formula	method	remark	dielectric constant κ (static)
amorphous Si86Cu14 oxynitride with 66% N	ML-r²SCAN	a learned potential made the glass	7.9
amorphous Si86Ga14 oxide	ML-r²SCAN	a learned potential made the glass	4.29